Estimates, from a fitted model

For each compound: ML-estimated E_g [eV]; ML-estimated thermal conductivity [W/(m K)]; ML-estimated maximum zone-centre phonon frequency [cm^-1]
GdLaO3 (Pnma) | 5.63, 2.09, 585
tetragonal Tl2ZnSnSe4 (I-42m, #121) | 1.23, 0.55, 244
K2HfCdTeSe7 | 1.78, 0.60, 255
AgGa0.9In0.1S2 | 2.59, 0.97, 369
CsRb2EuCl6 | 3.08, 0.97, 258
LiBiSeTe | 0.20, 0.65, 243
RbB3 | 2.21, 12.5, 1379
Be2CuH2S2 | 2.61, 4.43, 1822